La$_{2}$Sb$_{5}$Pd$_{4}$RhAu (space group P6$_{3}$/mmc)
functional: ML-r2SCAN
Im ε$_{inter}$ at ħω = 3 eV: 11.1

YScMg$_{6}$ (space group P4/mmm)
functional: ML-r2SCAN
Im ε$_{inter}$ at ħω = 3 eV: 10.2

La$_{10}$Y$_{2}$RePt$_{14}$ (space group Immm)
functional: ML-r2SCAN
Im ε$_{inter}$ at ħω = 3 eV: 12.9

NbZn3Mo4Ru8 (space group Pmmn)
functional: ML-r2SCAN
Im ε$_{inter}$ at ħω = 3 eV: 32.3

YNiAl (space group Pbcm)
functional: ML-r2SCAN
Im ε$_{inter}$ at ħω = 3 eV: 11.9

La$_{2}$AgAl (space group P2$_{1}$/m)
functional: ML-r2SCAN
Im ε$_{inter}$ at ħω = 3 eV: 8.5

YbMg$_{7}$Al$_{2}$Ga$_{9}$Ni$_{7}$Sn$_{7}$ (space group P6$_{3}$mc)
functional: ML-r2SCAN
Im ε$_{inter}$ at ħω = 3 eV: 19.3

Mg$_{2}$BrBi (space group P4/mmm)
functional: ML-r2SCAN
Im ε$_{inter}$ at ħω = 3 eV: 10.9